Estimated by a model fitted to DFT

Crystal, System, Theory, Remark, +5/+3 charge-state transition energy above the VBM [eV]
baddeleyite-type HfO2, single Te atom replacing O and In on the Hf sublattice on neighbouring sites, ML-HSE06, shallow levels aren't counted, 1.07